* Be5Au–diamond(001) interface: ML-r2SCAN with HSE06 band edges (remark: this method failed a lab check) hole barrier 0.92 eV
* Hf5Si3–α-Ga2O3(0001) interface: ML-r2SCAN with HSE06 band edges (remark: this method failed a lab check) hole barrier 4.66 eV